SrMgGaRh (space group F-43m) | ML-r2SCAN | lowest plasmon frequency 11.1 eV